{"compound": "TiGa4O8", "space_group": "C2/m", "system": "gallium on the titanium site (Ga_Ti)", "method": "ML-DD-RSH-CAM", "remark": "further charges may be stable", "transition level above valence band (0/-1) [eV]": 2.2}
{"compound": "CaFe2O4-type Y2SrO4", "system": "nitrogen-for-oxygen substitution (N_O)", "method": "ML-r²SCAN with HSE06 band edges", "remark": "further charges may be stable", "transition level above valence band (0/-1) [eV]": 2.1}
{"compound": "CuCa2C3H", "space_group": "P4/mbm", "system": "H vacancy", "method": "ML-HSE", "remark": "further charges may be stable", "transition level above valence band (0/-1) [eV]": 0.9}
{"compound": "PbCO3", "space_group": "Pnma", "system": "In on Pb's site", "method": "ML-r²SCAN with HSE06 band edges", "remark": "further charges may be stable", "transition level above valence band (0/-1) [eV]": 2.5}
{"compound": "Ga4HgP4Se", "space_group": "R3m", "system": "iron-for-gallium substitution (Fe_Ga)", "method": "ML-HSE", "remark": "further charges may be stable", "transition level above valence band (0/-1) [eV]": 0.4}
{"compound": "BaBe3TiN4", "space_group": "Cm", "system": "Fe on Ti's site", "method": "ML-r²SCAN with HSE06 band edges", "remark": "further charges may be stable", "transition level above valence band (0/-1) [eV]": 1.7}
{"compound": "ScAsS3", "space_group": "Pnma", "system": "arsenic on the sulfur site (As_S)", "method": "ML-HSE", "remark": "further charges may be stable", "transition level above valence band (0/-1) [eV]": 1.1}
{"compound": "Bi2O6Se", "space_group": "Ccce", "system": "vanadium-for-bismuth substitution", "method": "ML-HSE", "remark": "further charges may be stable", "transition level above valence band (0/-1) [eV]": 2.6}
{"compound": "SeSiP3", "space_group": "P21/c", "system": "carbon-for-phosphorus substitution (C_P)", "method": "ML-r²SCAN with HSE06 band edges", "remark": "further charges may be stable", "transition level above valence band (0/-1) [eV]": 0.6}
{"compound": "PtSbAs", "space_group": "Pbca", "system": "C on Sb's site", "method": "ML-HSE", "remark": "further charges may be stable", "transition level above valence band (0/-1) [eV]": 0.1}
{"compound": "AlScCu2O4", "space_group": "Pbcn", "system": "hydrogen in an interstitial position (H_i)", "method": "ML-HSE", "remark": "further charges may be stable", "transition level above valence band (0/-1) [eV]": 2.1}
{"compound": "Sr2LaScO5", "space_group": "P212121", "system": "V on La's site", "method": "ML-r²SCAN with HSE06 band edges", "remark": "further charges may be stable", "transition level above valence band (0/-1) [eV]": 3.8}
{"compound": "Ba7ZrB6O18", "space_group": "R-3", "system": "chlorine-for-oxygen substitution (Cl_O)", "method": "ML-HSE", "remark": "further charges may be stable", "transition level above valence band (0/-1) [eV]": 4.8}
{"compound": "Al8SbAs7", "space_group": "F-43m", "system": "magnesium-for-aluminum substitution (Mg_Al)", "method": "ML-r²SCAN with HSE06 band edges", "remark": "further charges may be stable", "transition level above valence band (0/-1) [eV]": 0.3}
{"compound": "SnAg2TeSe2", "space_group": "Cmc21", "system": "palladium-for-tin substitution (Pd_Sn)", "method": "ML-HSE", "remark": "further charges may be stable", "transition level above valence band (0/-1) [eV]": 0.4}
{"compound": "PtS2", "space_group": "R-3m", "system": "arsenic-for-sulfur substitution (As_S)", "method": "ML-r²SCAN+rVV10 with HSE06 band edges", "remark": "further charges may be stable", "transition level above valence band (0/-1) [eV]": 0.8}